Surrogate-model predictions

| compound | theory | remark | W_sep [J/m^2] |
|---|---|---|---|
| Im-3m Fe(110) on Fm-3m KH(100) | surrogate r2SCAN+rVV10 | this method failed a lab check: work of separation | 0.38 |
| Ag₂F (101̄0)/Ag (100) | surrogate r2SCAN+rVV10 | - | 1.76 |
| Pt (111)/La₂Pd₂O₅ (110) | surrogate r2SCAN+rVV10 | this method failed a lab check: work of separation | 1.95 |
| P21/c Ba2TiO4(001) on Pnma CuSbS2(001) | surrogate r2SCAN+rVV10 | - | 0.82 |
| La (001) on top of Zr-terminated Zr₂SnC (0001) | surrogate r2SCAN+rVV10 | this method has passed no lab check, and failed one on pairs that react | 2.32 |
| I4/mmm Y2BiO2(103) on P4/mmm MnIr(110) | surrogate r2SCAN+rVV10 | - | 2.17 |
| YSi (001)/CrO₂ (101) | surrogate r2SCAN+rVV10 | - | 2.95 |
| Nb₂₁S₈ (100)/WSi₂ (001) | surrogate r2SCAN+rVV10 | - | 4.02 |
| YIr₂ (110)/Li₂CeP₂ (101̄1) | surrogate r2SCAN+rVV10 | this method failed a lab check: work of separation | 2.64 |
| Pnnm Pd2B(010) on Pm-3m TmIn3(110) | surrogate r2SCAN+rVV10 | - | 2.98 |
| MgAg (100)/Ni₃C (101̄4) | surrogate r2SCAN+rVV10 | - | 3.14 |
| Fm-3m NdSb(100) on I4/mmm Pa(101) | surrogate r2SCAN+rVV10 | - | 2 |
| Ti₂AlC (0001)/SrBi₂Ta₂O₉ (110) | surrogate r2SCAN+rVV10 | this method failed a lab check: work of separation | 4.15 |
| Rh (110)/Li₂PdO₂ (001) | surrogate r2SCAN+rVV10 | this method failed a lab check: work of separation | 1.64 |
| Fm-3m LaMg3(111) on Fm-3m CeO2(111) | surrogate r2SCAN+rVV10 | this method failed a lab check: work of separation | 2.06 |
| I4/mmm NbPd3(101) on I4/mmm Ba4As2O(101) | surrogate r2SCAN+rVV10 | this method failed a lab check: work of separation | 1.75 |